ML-r2SCAN+rVV10 predicts that amorphous Te71B29 oxynitride with 46% N (remark: a learned potential made the glass) has a Young's modulus (Y) of 45.4 GPa.

ML-r2SCAN predicts that Y$_{4}$Al$_{3}$Fe$_{2}$Ge$_{3}$Pt$_{8}$ [P1, #1] has a plasma energy of 2.20 eV.

ML-r2SCAN gives the BeSiAsP(22$\bar{3}$) surface [Cc, #9] a specific surface energy of 1.15 J m-2.

ML-r2SCAN predicts that the GaAs(001)/ErPt$_{2}$ interface has an interface energy per unit area of 0.44 J m-2.

ML-r2SCAN gives dilute-limit Ga incorporation in bcc chromium metal an E$_{sol}$ relative to the pure solute element of -0.15 eV.

ML-r2SCAN gives the Y$_{11}$NiF$_{36}$(001) surface [C2, #5] a specific surface energy of 0.76 J m-2.

ML-r2SCAN predicts that the AgPdRhF$_{6}$(110) surface [P4$_{2}$nm, #102] has a specific surface energy of 0.58 J m-2.

ML-G0W0 with spin-orbit coupling gives TlScS$_{3}$ [Cmcm, #63] an estimated energy band gap of 1.40 eV.